# Learned estimates of DFT results for possibly hypothetical materials

* melt-quenched amorphous ZnAsTe (atomic ratio Zn:As:Te = 6:40:54): ML-r²SCAN (remark: a learned potential made the glass) static dielectric constant 24.1
* melt-quenched amorphous La20.6Ba13.2Zr7.4O58.8: ML-r²SCAN (remark: a learned potential made the glass) static dielectric constant 21.7
* SiO2/V interface: ML-r²SCAN (remark: a learned potential made the glass) unrelaxed work of separation 2.70 J/m²
* bilayer RhPtS4: ML-r2SCAN+rVV10 (remark: this method failed a lab check) work of separation 0.607 J/m²
* ZnTe0.125S0.875/Zn0.5625Mg0.4375S0.625Se0.375 heterojunction on a (001) Zn0.6875Cd0.3125S substrate: ML-HSE06 with spin–orbit coupling (remark: this method failed a lab check) electron barrier from the first layer into the second 0.09 eV
* Ta (Im-3m), dilute Fe solute: ML-r²SCAN heat of solution from its element 0.37 eV
* Ga0.125Al0.875As/Ga0.5625In0.4375As heterojunction on a (001) GaP substrate: ML-HSE06 with spin–orbit coupling (remark: this method failed a lab check) hole barrier from the first layer into the second -0.68 eV
* PtTe7Se32 (P1), Pt vacancy: ML-r2SCAN with HSE06 band edges (remark: further charges may be stable) transition level above valence band (0/-1) 0.63 eV
* orthorhombic PtGe4 (0 1 0) (Ccce): ML-RPBE adsorption energy of C by RPBE 3.99 eV
* hexagonal In3RhY3Ge2 (P-62m): ML-r²SCAN estimated band gap 0.00 eV
* rhombohedral CuGeInTe (11-26) (R3m): ML-r²SCAN surface energy 0.48 J/m²
* film of TiAl(101) on B2O3(01−11) (trigonal boria structure): ML-r2SCAN+rVV10 (remark: this method failed a lab check) work of separation 0.57 J/m²
* monolayer SnO on Co(0001): ML-r2SCAN+rVV10 unrelaxed work of separation 1.58 J/m²
* rhombohedral Bi3LiAs2TeS (R3m): ML-r²SCAN estimated band gap 0.56 eV
* AlN(0001) with a TaGe2 overlayer: ML-r2SCAN with HSE06 band edges (remark: this method failed a lab check) electron barrier 2.66 eV
* NbC(100)/1L MoSi2N4: ML-r2SCAN+rVV10 with HSE06 band edges (remark: this method failed a lab check) electron barrier 0.05 eV
* orthorhombic Cu4LaBa4SbO14 (Cmce): ML-r²SCAN (remark: without LO-TO splitting) top optical phonon 708 cm⁻¹
* film of In(101) on Y2O3(110) (bixbyite structure): ML-r2SCAN+rVV10 (remark: this method failed a lab check) work of separation 0.88 J/m²
* hexagonal Hf2Sc3C4N3 (10-14) (P63/mmc): ML-r²SCAN work function 3.29 eV
* Fr3Rb3Fe2SiRu2 (Cm): ML-r2SCAN+rVV10 bulk modulus 13.8 GPa
* orthorhombic Nb2Ba2O7 (Ima2): ML-r²SCAN energy of formation -3.18 eV per atom
* amorphous Sc57Ge43 oxynitride with 39% N: an ML model of a learned potential density 4.06 g/cm³
* β-Ga2O3/β-AlGaO3 heterojunction on a (001) β-Al1.25In0.5Ga0.25O3 substrate: an ML model of a dielectric-dependent hybrid with spin–orbit coupling (remark: this method failed a lab check) hole barrier from the first layer into the second 0.10 eV
* tetragonal PaBaRbSe4 (0 0 1) (I4mm): ML-r2SCAN+rVV10 ionization potential 4.03 eV